Estimates, from a fitted model

# ML-estimated static dielectric constant; ML-estimated band-gap energy [eV]; ML-estimated volume per atom [Å³]; ML-estimated incompressibility [GPa]
MgTiS3 is 26.1 1.32 18.94 68
Sr₀.₀₃Ca₁.₉₇SiO₄ is 9.3 6.75 13.04 103
Ba₃HfTaSe₃N₃ is 22.0 1.59 22.6 66
mercury aluminum oxide Hg₃Al₂O₆ is 10.6 3.04 13.07 104
Pr2MnZnO6 is 22.5 2.02 11.73 166
Sr₄TbB₃W₃O₁₆ is 12.7 2.32 12.85 116
PbBr is 31.0 1.33 32.5 21.0
rubidium niobium zinc oxide RbNbZnO₄ is 8.7 4.66 17.66 43.0
BaSr4P4O15 is 9.6 7.21 14.08 79
Cs₀.₀₆K₁.₉₄Tl₂HgCl₂O₁₂ is 9.2 3.44 16.16 29.8
ICl5 is 5.3 2.71 29.9 8.6
Ba₂TbCe₀.₀₁₄₄Ho₀.₀₀₃₆NbO₆.₀₄ is 41.2 3.73 15.20 144
Ba₃Ti₃Co₂GeO₁₃ is 18.0 2.43 13.53 109
Li₂₁YbTe₂Sb₄O₁₉ is 9.8 2.80 12.37 55
lithium ytterbium tantalum oxide LiYbTa₄O₁₂ is 26.2 3.76 11.60 167
europium chromium nitride EuCrN₃ is 22.0 0.75 12.05 139
SrGa2Se2S2 is 9.6 3.34 25.1 38.7
monoclinic LaCd₄B₃O₁₀ [Cm] is 12.3 3.76 12.30 117
nickel scandium sulfide NiSc₂S₄ is 15.7 1.19 18.89 77
terbium titanium niobium oxide TbTiNbO₆ is 28.3 3.50 12.17 151
K3BiTa2Se8 [P21/c] is 19.1 1.41 29.5 21.9
NaMgVO4 is 8.0 3.49 11.96 83
LaB₃N₄ is 13.0 3.89 10.52 153
calcium gadolinium terbium oxide Ca₄GdTb₃O₁₀ is 18.8 5.23 14.51 123
tetragonal neodymium yttrium oxide NdYO₄ [I4₁/amd] is 14.4 4.65 13.81 148
Ca2ZnGe2S7 [P-421m] is 11.0 3.15 22.7 47.1
samarium nickel oxide Sm₂NiO₄ is 24.3 3.40 12.60 147
Mg4As2S9 is 9.0 2.61 21.7 41.8
lithium sodium tantalum oxide Li₀.₀₈Na₀.₉₂TaO₃ is 122 4.02 12.03 167
La₁.₈Fe₀.₂MgSnO₆ is 19.6 2.83 12.60 156
Ge₃O₉SrZr is 9.9 5.16 14.39 103
Sn₀.₇₅Si₀.₂₅O₂ is 12.5 4.25 11.05 216